Throughout this document, values are a machine-learned model's estimates of what the named functional would produce, not calculations or measurements. Some random noise has been added.

For reference, the ML-hybrid DFT (HSE06) pair binding energy for neutral pair from neutral constituents (positive means attraction) for an iron–tin defect pair (Fe_{Si}–Sn_{Ge}) in zinc blende Si0.5Ge0.5 (#216, chemically ordered alloy) is about 0.5 eV.
Next is diamond-cubic Ge (Fd-3m) containing the Ta_i defect attached to the vacancy-dopant cluster MgV, where ML-hybrid DFT (HSE06) puts the attachment energy (one extra neutral interstitial joining a neutral cluster, positive if bound) at 2.8 eV.
What does ML-hybrid DFT (HSE06) give for the association energy for neutral defects (positive if bound) of P on Si's site next to interstitial S in zinc-blende SiGe (F-43m, an ordered alloy)? about 0.5 eV.
ML-r2SCAN+rVV10 | IrO2(100) covered first with B at a coverage of 2/3 ML and then with Al3Sc(111) (remark: this method has passed no lab check, and failed one on pairs that react) | impurity-modified work of separation | 3.93 J m⁻²
Evaluating the E_bind (positive if bound) for neutral pair from neutral constituents for the complex formed by Sr substituting for Ge and Ta substituting for Ge in α-quartz germanium dioxide (P3121) with ML-hybrid DFT (HSE06) gives 4.39 eV.
In ML-hybrid DFT (HSE06), the binding energy (positive if they attract) (between neutral defects) associated with the (Re_Si–Na_Si) defect complex in elemental silicon (Si) is 1.99 eV.
For Nb on B's site next to Y on B's site in cubic BAs (F-43m), ML-hybrid DFT (HSE06) gives the binding energy (neutral defects, positive = bound) as about 1.03 eV.
Within the ML-DFT (r2SCAN) approximation, the best-site segregation energy (interface minus semiconductor interior) for an interstitial B atom at the interface of Si(110) with an overlayer of PtGe2 (CaCl2 type) (remark: an idealized interface) takes the value -3.40 eV.
With exchange and correlation described by ML-r2SCAN+rVV10, the relaxed separation work (lower of the values for leaving the impurity on the film or on the substrate) for W(110)/Ti5Si3(10-10) with 12.5 Cl atoms per square nanometre between film and substrate (remark: this method has passed no lab check, and failed one on pairs that react) is 2.1 J m⁻².
Turning to the Pt3In (relaxed from COD 9009698)/Si(110) heterointerface hosting a single Cu interstitial (remark: an idealized interface), the ML-DFT (r2SCAN) segregation energy per atom (most stable interface position minus a position inside the semiconductor) amounts to -1.4 eV.
Evaluating the relaxed work of separation (impurity left on the energetically preferred surface) for the Ga(010)/NaF(001) boundary decorated with 4.8 atoms/nm² of Cr (remark: this method failed a lab check: a work of adhesion's change between two substrates) with ML-r2SCAN+rVV10 gives 0.1 J m⁻².
The table lists the ML-hybrid DFT (HSE06) pairing energy for neutral defects (energy released on pairing) for an O interstitial complexed with a Hf dopant on a Si site in zinc-blende Si0.5Ge0.5 (modeled as an ordered alloy) as 1.3 eV.
